Calculated results with some random noise added

Crystal & Space group & System & Method & Remark & Association energy ((N_O–Liᵢ)[5+] formed from N_O[4+] + Liᵢ[1+], energy cost of separating the pair) [eV] \\
\hline
monoclinic HfO2 & P21/c & N on O's site next to interstitial Li & approximate HSE06 & N_O–Li_i(+5) may not be converged & -0.72 \\